Learned estimates of DFT results:

## interface between α-FeSi₂ and 4H-SiC(0001)
ML-r2SCAN with HSE06 band edges results
remark: this method failed a lab check
Ec − EF at the interface: 1.12 eV

## interface between HfPd₃ and Si(111)
ML-r2SCAN with HSE06 band edges results
remark: this method failed a lab check
Ec − EF at the interface: 0.61 eV

## interface between Pd₂Si and InGaP₂(110)
ML-r2SCAN with HSE06 band edges results
remark: this method failed a lab check
Ec − EF at the interface: 0.91 eV

## Pt5Ga3 on ZnS(110)
ML-r2SCAN with HSE06 band edges results
remark: this method failed a lab check
Ec − EF at the interface: 1.60 eV

## Pt3Sn on β-Ga2O3(010)
ML-r2SCAN with HSE06 band edges results
remark: this method failed a lab check
Ec − EF at the interface: 1.09 eV

## YCu2 on GaN(0001)
ML-r2SCAN with HSE06 band edges results
remark: this method failed a lab check
Ec − EF at the interface: 0.97 eV

## interface between ZrGa and c-BN(001)
ML-r2SCAN with HSE06 band edges results
remark: this method failed a lab check
Ec − EF at the interface: 3.13 eV

## PdGa5 on Ge(110)
ML-r2SCAN with HSE06 band edges results
remark: this method failed a lab check
Ec − EF at the interface: 0.71 eV

## interface between Zr₂Cu and H-terminated diamond(110)
ML-r2SCAN with HSE06 band edges results
remark: this method failed a lab check
Ec − EF at the interface: 4.63 eV

## interface between NiZn and AlN(0001̄)
ML-r2SCAN with HSE06 band edges results
remark: this method failed a lab check
Ec − EF at the interface: 3.15 eV

## interface between ScNi₂Ga and c-BN(110)
ML-r2SCAN with HSE06 band edges results
remark: this method failed a lab check
Ec − EF at the interface: 2.75 eV

## interface between Ta₂B and 4H-SiC(0001̄)
ML-r2SCAN with HSE06 band edges results
remark: this method failed a lab check
Ec − EF at the interface: 1.28 eV

## interface between RhSn₂ and AlGaSb₂(110)
ML-r2SCAN with HSE06 band edges results
remark: this method failed a lab check
Ec − EF at the interface: 0.47 eV

## interface between Pt₂Ge and 6H-SiC(0001)
ML-r2SCAN with HSE06 band edges results
remark: this method failed a lab check
Ec − EF at the interface: 1.51 eV

## interface between PtPb₄ and SiGe(100)
ML-r2SCAN with HSE06 band edges results
remark: this method failed a lab check
Ec − EF at the interface: 0.81 eV

## interface between Ba and AlGaN₂(101̄0)
ML-r2SCAN with HSE06 band edges results
remark: this method failed a lab check
Ec − EF at the interface: 1.71 eV